Surrogate-model predictions

ML-r²SCAN run on orthorhombic KAgBaZn2Si2Te8 (space group P222, no. 16), temperature: 300 finished: mean κ_lat at 300 K with no phonon–isotope scattering (r2SCAN phonon BTE) = 0.45 W m-1 K-1
ML-r²SCAN run on monoclinic MnSb4Se7 (space group C2/m, no. 12), at 300 kelvin finished: κ_lat without phonon-isotope scattering = 1.03 W m-1 K-1
ML-r²SCAN run on orthorhombic InO(OH) (space group Pmn21, no. 31), at 300 kelvin finished: κ_lat without phonon-isotope scattering = 18.4 W m-1 K-1
ML-r²SCAN run on orthorhombic Ba3Sr3Si4B2O17 (space group P212121, no. 19), at 300 kelvin finished: κ_lat without phonon-isotope scattering = 1.35 W m-1 K-1
ML-r²SCAN run on trigonal BaSiTeO6 (space group P312, no. 149), at 300 kelvin finished: κ_lat without phonon-isotope scattering = 9.1 W m-1 K-1
ML-r2SCAN+rVV10 run on tetragonal AgMg2GaSe4 (space group I-42m, no. 121), at 300 kelvin finished: κ_lat without phonon-isotope scattering = 2.36 W m-1 K-1
ML-r²SCAN run on monoclinic KCuMoO4(OH) (space group Cm, no. 8) finished: mean κ_lat at 300 K with no phonon–isotope scattering (r2SCAN phonon BTE) = 1.73 W m-1 K-1
ML-r2SCAN+rVV10 run on orthorhombic CaGeSe2 (space group Pmc21, no. 26) finished: mean κ_lat at 300 K with no phonon–isotope scattering (r2SCAN phonon BTE) = 2.33 W m-1 K-1